Surrogate-model predictions

estimated HSE06 gives the Te_O-V_O complex in HfZrO4 in Pc (an ordered alloy) a binding energy (positive if they attract) (Te_O(-2) + v_O(-2) → Te_O–v_O(-4)) of 1.06 eV. estimated HSE06 gives the Nb_In-Sn_In complex in bixbyite In2O3 a binding energy when E_F lies at the host's own trapped hole's level of -0.63 eV. ML-predicted HSE06 gives Mn at a site normally held by Ga next to Ni at an interstitial site in alpha-GaN a binding energy (positive if they attract) (Mn_Ga(-1) + Ni_i(+1) → Mn_Ga–Ni_i(0)) of 1.29 eV. surrogate HSE06 predicts that the As_Ga-Sn_Ga complex in zinc-blende GaAs in F-43m has a binding energy when E_F lies at the valence band's top of -0.58 eV. ML-HSE06 predicts that the As_Al-K_i pair in theta-Al2O3 in C2/m has a binding energy of the +3 complex of -0.95 eV. estimated HSE06 gives the nearest-neighbour pair of Li at an interstitial site and one Ta atom in place of a host Ga atom in CuAu-I ordered InGaAs2 (an ordered alloy) a pair binding energy (Ta_Ga(+2) + Li_i(+1) → Ta_Ga–Li_i(+3)) of -0.52 eV. ML-estimated r2SCAN predicts that migration of interstitial lithium in ZnS in F-43m (zinc-blende, charge +1) has a diffusion barrier of 0.58 eV. ML-HSE06 gives Fe on Ga's site next to interstitial O in crystalline InGaZnO4, with Ga and Zn ordered in rows (remark: shallow levels aren't counted) a transition level above valence band (-1/-2) of 2.82 eV. ML-predicted HSE06 gives diffusing Mn interstitials in the +1 charge state in zinc-blende ZnTe a long-range migration barrier of 0.5 eV. ML-HSE06 gives substitutional Ti on the Zn site immediately neighbouring C on the Zn sublattice in wurtzite ZnO a binding energy (positive if they attract) (between neutral defects) of 0.83 eV. estimated HSE06 gives Ge on C's site next to interstitial O in 4H-SiC (remark: shallow levels aren't counted) a 0/-2 ionization level above the VBM of 2.46 eV. surrogate HSE06 gives Mg at a site normally held by Ga with the S-on-Sb substitution as its nearest neighbour in zinc-blende GaSb a binding energy with the Fermi level at mid-gap of 0.86 eV. ML-estimated HSE06 gives Hf on interstitial sites in charge state +1 in α-quartz SiO2 a migration barrier of 1.13 eV. ML-estimated HSE06 predicts that the nearest-neighbour configuration of Li at a site normally held by Ti and a single C atom replacing O in antiferrodistortive SrTiO3 has a charge-conserving binding energy for C_O(-1) + Li_Ti(-3) → C_O–Li_Ti(-4) of -0.3 eV. ML-estimated HSE06 predicts that an interstitial N atom as a nearest neighbour of a single Ag atom replacing Hf in monoclinic HfO2 (remark: shallow levels aren't counted) has a +2/+1 charge-state transition energy above the VBM of 1.1 eV. surrogate HSE06 gives Cd on Al's site next to interstitial Mn in wurtzite AlN in P63mc (remark: shallow levels aren't counted) a 0/-1 thermodynamic level (from VBM) of 3.9 eV. estimated HSE06 predicts that Ge on C's site next to interstitial K in C in Fd-3m (remark: shallow levels aren't counted) has a +1/-1 charge-state transition energy above the VBM of 5.26 eV. surrogate HSE06 predicts that the 1NN complex of Fe occupying one B site with the Mo_B substitutional defect in BN in F-43m has a binding energy (positive if they attract) (Fermi level at mid-gap) of 0.74 eV. estimated HSE06 predicts that Mn in place of one Sn atom paired with a Fe interstitial in tetragonal SnO has a binding energy (positive if they attract) (Fermi level at the valence band's top) of 0.42 eV. ML-HSE06 predicts that the nearest-neighbour configuration of the S-on-O substitution and one Ti atom in place of a host La atom in hexagonal La2O3 has an association energy for S_O(0) + Ti_La(0) → S_O–Ti_La(0) of 0.8 eV. ML-predicted r2SCAN predicts that Be hopping via vacancies in CaF2 in Fm-3m (fluorite-type, on Ca's site, paired with a vacancy of Ca, charge -2) has an activation energy for migration of 1.42 eV. ML-HSE06 predicts that a nearest-neighbor pair of a S_O substitution and B in place of one Ga atom in β-Ga2O3 (remark: shallow levels aren't counted) has a +4/+2 charge-state transition energy above the VBM of 1.43 eV. estimated HSE06 predicts that migration of interstitial Au in ZrO2 in P42/nmc (tetragonal, charge +3) has a migration energy of 2.35 eV. estimated HSE06 predicts that the first-neighbour pair formed by one B atom in place of a host Be atom and a single Zr atom replacing Be in wurtzite BeO has a binding energy (positive if they attract) (Fermi level at the valence band's top) of -1.07 eV. surrogate r2SCAN predicts that Br_i carrying total charge +1 in bixbyite Sc2O3 has a long-range migration barrier of 1.54 eV. ML-predicted HSE06 predicts that a single vacancy neighboring a vanadium interstitial in diamond cubic Si in Fd-3m (remark: shallow levels aren't counted) has a (0/-) acceptor level above the valence band of 0.76 eV. ML-DFT-HSE06 predicts that a substitutional aluminum impurity at the germanium site complexed with vanadium in an interstitial position in rutile GeO2 in P42/mnm, tetragonal has a binding energy of the complex for (Al_Ge–vanadium_i)[2+] from Al_Ge[1−] + vanadium_i[3+] (> 0 is attractive) of 1.62 eV. surrogate r2SCAN predicts that titanium hopping via vacancies in NiSi2 in Fm-3m (fluorite-type, on Si's site, paired with a vacancy of Si) has a hopping barrier for long-range diffusion of 1.8 eV. ML-predicted HSE06 predicts that Se on Si's site next to Sn on Si's site in zinc-blende SiGe in F-43m (an ordered alloy) has an association energy for Se_Si(+1) + Sn_Si(0) → Se_Si–Sn_Si(+1) of 0.04 eV. estimated r2SCAN predicts that N on interstitial sites with charge +3 in MgO in Fm-3m (rock-salt) has an activation energy for migration of 1.28 eV. ML-estimated HSE06 gives the Sc_In substitutional defect next to one Na atom in place of a host In atom in zinc-blende InP a fixed-charge binding energy (q = 0) of 0.11 eV. ML-predicted HSE06 gives the Mg_Sn-H_i pair in rutile SnO2 in P42/mnm an energy gain upon Mg_Sn(-1) + H_i(+1) → Mg_Sn–H_i(0) of 1.06 eV.